# ML estimates for possibly hypothetical materials

With an ML model of a dielectric-dependent hybrid with spin–orbit coupling, we obtain for PbTiO3/KNbO3 on SrSn0.5Ti0.5O3(001) (remark: this method failed a lab check) a hole barrier from PbTiO3 into KNbO3 of 1.0 eV.
With an ML model of a dielectric-dependent hybrid with spin–orbit coupling, we obtain for La0.5Y0.5InO3/K0.5Ag0.5Ta0.25Sb0.75O3 on KTaO3(001) (remark: this method failed a lab check) a hole barrier from La0.5Y0.5InO3 into K0.5Ag0.5Ta0.25Sb0.75O3 of 0.1 eV.
Calculations on the junction between β-Al0.5In0.25Ga1.25O3 and β-(Al0.75Ga0.25)2O3 grown on β-Ga2O3(−201) with an ML model of a dielectric-dependent hybrid with spin–orbit coupling (remark: this method failed a lab check) yield a hole barrier from β-Al0.5In0.25Ga1.25O3 into β-Al1.5Ga0.5O3 of 0.5 eV.
Calculations on the junction between β-Al0.5In0.5GaO3 and β-(Al0.125Ga0.875)2O3 grown on β-Al0.25Ga1.75O3(−201) with an ML model of a dielectric-dependent hybrid with spin–orbit coupling (remark: this method failed a lab check) yield a hole barrier from β-Al0.5In0.5GaO3 into β-Al0.25Ga1.75O3 of 0.4 eV.
Calculations on the junction between β-Al0.5In0.25Ga1.25O3 and β-(Al0.625Ga0.375)2O3 grown on β-Al0.5In0.5GaO3(−201) with an ML model of a dielectric-dependent hybrid with spin–orbit coupling (remark: this method failed a lab check) yield a hole barrier from β-Al0.5In0.25Ga1.25O3 into β-Al1.25Ga0.75O3 of 0.4 eV.
With an ML model of a dielectric-dependent hybrid with spin–orbit coupling, we obtain for β-AlIn0.25Ga0.75O3/β-Al1.25In0.5Ga0.25O3 on β-Al0.25Ga1.75O3(010) (remark: this method failed a lab check) a hole barrier from β-AlIn0.25Ga0.75O3 into β-Al1.25In0.5Ga0.25O3 of 0.1 eV.
Calculations on the junction between β-Al0.75In0.25GaO3 and β-(Al0.375Ga0.625)2O3 grown on β-Al0.25Ga1.75O3(−201) with an ML model of a dielectric-dependent hybrid with spin–orbit coupling (remark: this method failed a lab check) yield a hole barrier from β-Al0.75In0.25GaO3 into β-Al0.75Ga1.25O3 of 0.2 eV.
With an ML model of a dielectric-dependent hybrid with spin–orbit coupling, we obtain for the junction between LaAl0.5Lu0.5O3 and CaHfO3 grown on SrTiO3(001) (remark: this method failed a lab check) a hole barrier from LaAl0.5Lu0.5O3 into CaHfO3 of 0.6 eV.
With an ML model of a dielectric-dependent hybrid with spin–orbit coupling, we obtain for the junction between BaHf0.75Ti0.25O3 and LaSc0.75Lu0.25O3 grown on K0.5Na0.5Ta0.75Nb0.25O3(001) (remark: this method failed a lab check) a hole barrier from BaHf0.75Ti0.25O3 into LaSc0.75Lu0.25O3 of -0.6 eV.
Calculations on the junction between β-Al0.75In0.25GaO3 and β-Al0.75In0.5Ga0.75O3 grown on β-AlGaO3(010) with an ML model of a dielectric-dependent hybrid with spin–orbit coupling (remark: this method failed a lab check) yield a hole barrier from β-Al0.75In0.25GaO3 into β-Al0.75In0.5Ga0.75O3 of -0.1 eV.
With an ML model of a dielectric-dependent hybrid with spin–orbit coupling, we obtain for the junction between β-(Al0.625Ga0.375)2O3 and β-(Al0.75In0.25)2O3 grown on β-AlGaO3(010) (remark: this method failed a lab check) a hole barrier from β-Al1.25Ga0.75O3 into β-Al1.5In0.5O3 of 0.1 eV.
Calculations on PbSnO3/Ba0.5Sr0.5Zr0.25Sn0.75O3 on PbSn0.75Ti0.25O3(001) with an ML model of a dielectric-dependent hybrid with spin–orbit coupling (remark: this method failed a lab check) yield a hole barrier from PbSnO3 into Ba0.5Sr0.5Zr0.25Sn0.75O3 of 1.1 eV.
Calculations on β-In0.25Ga1.75O3/β-Al1.5In0.5O3 on β-Al1.25In0.5Ga0.25O3(−201) with an ML model of a dielectric-dependent hybrid with spin–orbit coupling (remark: this method failed a lab check) yield a hole barrier from β-In0.25Ga1.75O3 into β-Al1.5In0.5O3 of 0.2 eV.
Calculations on β-Al0.25In0.5Ga1.25O3/β-Al0.25Ga1.75O3 on β-LuIn0.5Ga0.5O3(−201) with an ML model of a dielectric-dependent hybrid with spin–orbit coupling (remark: this method failed a lab check) yield a hole barrier from β-Al0.25In0.5Ga1.25O3 into β-Al0.25Ga1.75O3 of 0.2 eV.
Calculations on SrSnO3/KTaO3 on Ba0.5Ca0.5TiO3(001) with an ML model of a dielectric-dependent hybrid with spin–orbit coupling (remark: this method failed a lab check) yield a hole barrier from SrSnO3 into KTaO3 of -0.4 eV.
Calculations on the junction between AgTaO3 and K0.5Na0.5TaO3 grown on PrScO3(001) with an ML model of a dielectric-dependent hybrid with spin–orbit coupling (remark: this method failed a lab check) yield a hole barrier from AgTaO3 into K0.5Na0.5TaO3 of 0.6 eV.
Calculations on the junction between β-Al1.25In0.5Ga0.25O3 and β-(Al0.375Ga0.625)2O3 grown on β-Al0.25Ga1.75O3(010) with an ML model of a dielectric-dependent hybrid with spin–orbit coupling (remark: this method failed a lab check) yield a hole barrier from β-Al1.25In0.5Ga0.25O3 into β-Al0.75Ga1.25O3 of -0.2 eV.
Calculations on NaNbO3/LaAl0.75Lu0.25O3 on LaInO3(001) with an ML model of a dielectric-dependent hybrid with spin–orbit coupling (remark: this method failed a lab check) yield a hole barrier from NaNbO3 into LaAl0.75Lu0.25O3 of 0.1 eV.
Calculations on β-In0.25Ga1.75O3/β-Al1.25In0.25Ga0.5O3 on β-Al0.5In0.25Ga1.25O3(−201) with an ML model of a dielectric-dependent hybrid with spin–orbit coupling (remark: this method failed a lab check) yield a hole barrier from β-In0.25Ga1.75O3 into β-Al1.25In0.25Ga0.5O3 of 0.3 eV.
Calculations on the junction between SrSn0.75Ge0.25O3 and CaSn0.5Ge0.5O3 grown on LaAl0.25Sc0.75O3(001) with an ML model of a dielectric-dependent hybrid with spin–orbit coupling (remark: this method failed a lab check) yield a hole barrier from SrSn0.75Ge0.25O3 into CaSn0.5Ge0.5O3 of 0.0 eV.
Calculations on KTaO3/AgSbO3 on PbSn0.5Ti0.5O3(001) with an ML model of a dielectric-dependent hybrid with spin–orbit coupling (remark: this method failed a lab check) yield a hole barrier from KTaO3 into AgSbO3 of -0.7 eV.
With an ML model of a dielectric-dependent hybrid with spin–orbit coupling, we obtain for the junction between β-(Al0.375Ga0.625)2O3 and β-(Al0.625Ga0.375)2O3 grown on β-Al0.25Ga1.75O3(010) (remark: this method failed a lab check) a hole barrier from β-Al0.75Ga1.25O3 into β-Al1.25Ga0.75O3 of 0.1 eV.
Calculations on the junction between CaZrO3 and K0.5Ag0.5Nb0.75Sb0.25O3 grown on LaYO3(001) with an ML model of a dielectric-dependent hybrid with spin–orbit coupling (remark: this method failed a lab check) yield a hole barrier from CaZrO3 into K0.5Ag0.5Nb0.75Sb0.25O3 of -0.6 eV.
Calculations on the junction between KTaO3 and PbHf0.5Ge0.5O3 grown on NdScO3(001) with an ML model of a dielectric-dependent hybrid with spin–orbit coupling (remark: this method failed a lab check) yield a hole barrier from KTaO3 into PbHf0.5Ge0.5O3 of -0.8 eV.
Calculations on PbHfO3/Sr0.5Ca0.5HfO3 on Ba0.5Sr0.5ZrO3(001) with an ML model of a dielectric-dependent hybrid with spin–orbit coupling (remark: this method failed a lab check) yield a hole barrier from PbHfO3 into Sr0.5Ca0.5HfO3 of 1.2 eV.
With an ML model of a dielectric-dependent hybrid with spin–orbit coupling, we obtain for the junction between PbSn0.5Ti0.5O3 and NaNbO3 grown on CaZrO3(001) (remark: this method failed a lab check) a hole barrier from PbSn0.5Ti0.5O3 into NaNbO3 of 0.7 eV.
With an ML model of a dielectric-dependent hybrid with spin–orbit coupling, we obtain for the junction between YInO3 and NaTaO3 grown on BaSnO3(001) (remark: this method failed a lab check) a hole barrier from YInO3 into NaTaO3 of 0.0 eV.
With an ML model of a dielectric-dependent hybrid with spin–orbit coupling, we obtain for KTaO3/SrSnO3 on PbZr0.25Ti0.75O3(001) (remark: this method failed a lab check) a hole barrier from KTaO3 into SrSnO3 of 0.5 eV.
Calculations on the junction between LaSc0.25In0.75O3 and Ba0.5Sr0.5ZrO3 grown on KTa0.25Nb0.75O3(001) with an ML model of a dielectric-dependent hybrid with spin–orbit coupling (remark: this method failed a lab check) yield a hole barrier from LaSc0.25In0.75O3 into Ba0.5Sr0.5ZrO3 of 0.6 eV.
With an ML model of a dielectric-dependent hybrid with spin–orbit coupling, we obtain for the junction between Y0.5Bi0.5GaO3 and CaSnO3 grown on PbTiO3(001) (remark: this method failed a lab check) a hole barrier from Y0.5Bi0.5GaO3 into CaSnO3 of 1.7 eV.
With an ML model of a dielectric-dependent hybrid with spin–orbit coupling, we obtain for NaSbO3/Sr0.5Pb0.5TiO3 on SrTiO3(001) (remark: this method failed a lab check) a hole barrier from NaSbO3 into Sr0.5Pb0.5TiO3 of -1.9 eV.
With an ML model of a dielectric-dependent hybrid with spin–orbit coupling, we obtain for the junction between CaHfO3 and SrHf0.25Ti0.75O3 grown on SrTiO3(001) (remark: this method failed a lab check) a hole barrier from CaHfO3 into SrHf0.25Ti0.75O3 of -0.4 eV.